Task: estimate the ML-r2SCAN+D3 result for amorphous Ge33Sb10Se57 (remark: a learned potential made the glass).
Answer: estimated band gap excluding tail states 1.6 eV

Q: What does ML-r²SCAN give for the W3Cu–amorphous ZrO2 interface, with 7 interfacial O atoms per nm² (remark: a learned potential made the glass)?
A: The unrelaxed W_sep is 2.8 J m-2.

Task: estimate the ML-r²SCAN result for Mg8Rh2Bi3 (space group Cmmm).
Answer: Drude plasma energy ħΩ_p 3.4 eV

Task: estimate the ML-RPBE result for the LaMgAg4 (110) surface (space group F-43m).
Answer: DFT-RPBE adsorption energy E_ads of H -0.4 eV

Q: What does ML-r2SCAN+U give for MnSO5 (space group P21/c)?
A: The estimated energy band gap is 1.0 eV.

Task: estimate the ML-r²SCAN result for Ga3MoGe2 (space group P-3m1).
Answer: bulk resistivity at room temperature 57 μΩ·cm

Task: estimate the ML-r²SCAN result for the Ti6CO3N2 (021) surface (space group Cm).
Answer: E_surf 1.7 J m-2

Q: What does ML-r2SCAN and r2SCAN+rVV10 give for C10H24ClN2NaO5 (space group C2)?
A: The clamped-ion dielectric permittivity ε(∞) is 2.4.

Q: What does ML-r²SCAN give for Mg2AuBi (space group P4/mmm)?
A: The Drude plasma energy ħΩ_p is 8.2 eV.

Task: estimate the ML-r²SCAN result for the Rh–Y antisite pair in YZr2GeRh4 (space group Immm) (charge: 0).
Answer: antisite pair formation energy (nearby sites) 2.6 eV

Task: estimate the ML-r2SCAN+rVV10 with HSE06 band edges result for a rhombohedral SrSn2As2 (0001) contact to FeN (11-20) (P63mc), fit 3 (remark: this method failed a lab check).
Answer: n-type barrier height 1.0 eV

Q: What does ML-r²SCAN give for RuB2 on H-terminated diamond(110)?
A: The interface energy E_int is 1.5 J m-2.

Task: estimate the ML-r2SCAN with HSE06's shift result for amorphous Si0.9Ga0.07Y0.03O0.449N (remark: a learned potential made the glass; this method failed a lab check).
Answer: estimated Tauc optical gap 4.6 eV

Q: What does an ML model of a dielectric-dependent hybrid + SOC give for the junction between β-Al0.25In0.25Ga1.5O3 and β-Al0.5Ga1.5O3, strained to β-Al1.5Sc0.5O3 (−201) (remark: this method failed a lab check)?
A: The CBO (β-Al0.5Ga1.5O3 − β-Al0.25In0.25Ga1.5O3) is 0.4 eV.

Task: estimate the ML-r²SCAN result for Mn8In3GaFe4 (space group P63mc) (remark: without LO-TO splitting).
Answer: ω_max(Γ) 269 cm-1

Q: What does ML-HSE06 + SOC give for the junction between In0.5625Ga0.4375As0.25Sb0.75 and In0.375Al0.625As0.375Sb0.625, strained to InAs (110) (remark: this method failed a lab check)?
A: The VBO (In0.5625Ga0.4375As0.25Sb0.75 − In0.375Al0.625As0.375Sb0.625) is 0.4 eV.